Y2In3Ga4 [P21/c] | ML-r²SCAN | bare plasma frequency ω_pl: 3.45 eV
InBO3 [R-3c, #167], Sn on the B site (Sn_B) | ML-DD-RSH-CAM (remark: further charges may be stable) | (+/0) donor level above the valence band: 5.40 eV
SrLaAlGeO6 [R3] | ML-r²SCAN | effective mass of a hole (m*_h): 2.04 mₑ
Al-ended Ti2AlC (0001)/Ca (111) interface | ML-r²SCAN+rVV10 (remark: this method failed a lab check) | work of separation (WoS): 1.68 J m⁻²
amorphous Al0.59B0.41O0.72N0.52 | ML-r²SCAN+rVV10 (remark: a learned potential made the glass) | modulus of elasticity: 151 GPa
Li7LaMgAs3P [C222, #21] | ML-r²SCAN | E_form: -0.98 eV per atom
amorphous SiO2/HfO2 gate stack with 50% C–50% Rb oxide dipole layer | ML-r²SCAN (remark: a learned potential made the glass; this method failed a lab check; the HfO2 is largely crystalline) | V_th shift: -1.460 V
BaCrO4 [P21/c, #14], Ba vacancy diffusion, ion charge: 2, path: the easiest | ML-HSE06 on a learned potential's paths | migration energy barrier: 1.56 eV
KNaLiLaO3 [Cc, #9], Na vacancy (V_Na) | an ML model of the study of a defect (r²SCAN, against HSE06's band edges, with one trapped carrier's self-interaction removed) (remark: further charges may be stable) | E_form (mid-gap Fermi level, growth conditions favoring the defect): -0.14 eV
amorphous Ge90Sn10 | ML-r²SCAN+rVV10 (remark: a learned potential made the glass) | formation energy E_f: 0.19 eV per atom
SnF4 [I4/mmm, #139], Cr on the Sn site (Cr_Sn) | ML-r²SCAN+rVV10 with HSE06 band edges (remark: further charges may be stable) | (0/-) acceptor level above the valence band: 3.74 eV
Ba6Nb2O11 [P1, #1] | ML-r²SCAN | CBM effective mass: 1.62 mₑ
AgSnBr3 [Cm] | ML-r²SCAN+rVV10 | effective mass of a hole (m*_h): 1.18 mₑ
HgSO4 [P2/c, #13], Hg vacancy diffusion, ion charge: 2, path: the easiest | ML-r²SCAN on a learned potential's paths | migration energy barrier: 0.93 eV
amorphous Si0.54Sc0.42La0.04O1.12N0.43 | an ML model of a learned potential | density ρ: 3.31 g cm⁻³
Rh4Tc8Au3 [I4/mmm] | ML-r²SCAN, quasi-harmonic to first order | r2SCAN-calculated average linear thermal expansivity at T = 300 K: 8.6 ppm/K
IrAuZn [P63/mmc, #194] | ML-PBEsol | modulus of rigidity (G): 54 GPa
La10Ga3Ge3 [P-62m, #189] | ML-PBEsol | intrinsic resistivity at 300 K: 320 μΩ-cm
amorphous W50Zn50 oxynitride with 6% N | ML-r²SCAN (remark: a learned potential made the glass) | ε(0): 11.7
Ba2InGa2As4 [C2/m] | ML-r²SCAN+rVV10 | bare plasma frequency ω_pl: 2.60 eV
hexagonal C (0001) on a tetragonal MgH2 (100) substrate | ML-r²SCAN+rVV10 (remark: this method failed a lab check) | work of interfacial separation: 0.19 J m⁻²
amorphous Zn47Ga35W18 oxide | ML-r²SCAN+rVV10 (remark: a learned potential made the glass) | modulus of elasticity: 73 GPa
Y4CSe [C2/c, #15] | ML-r²SCAN | bare plasma frequency ω_pl: 1.71 eV
Al4Si3N8 [C2, #5] | ML-HSE06 | predicted E_gap: 4.80 eV
La7Nd2Sc4Zn17Si6 [P21/m, #11] | ML-r²SCAN | bare plasma frequency ω_pl: 1.81 eV
(100) C4O2N10 surface [P21/c, #14] | ML-r²SCAN | valence band maximum below the vacuum level: 7.53 eV
Au6InSn [P4/mmm] | ML-r²SCAN | E_form: -0.04 eV per atom
Sr4PuW4 [C2/m] | ML-r²SCAN | predicted E_gap: 0.00 eV
La2Ge2Te5 [R3m, #160], neutral Ge vacancy (V_Ge), Ge-rich | ML-r²SCAN+rVV10 | energy of formation: 0.48 eV
R-3m Sb(0001) on Fm-3m SrO(100) | ML-r²SCAN+rVV10 with HSE06 band edges (remark: this method failed a lab check) | Φ_Bn: 3.54 eV
Al0.8Zn0.2O1.4/InP stack | ML-r²SCAN with hybrid band edges (remark: a learned potential made the glass; this method failed a lab check) | conduction band offset (barrier for electrons): 2.24 eV
CsCdAuS2 [P-31c, #163] | ML-r²SCAN+rVV10 | E_form: -0.82 eV per atom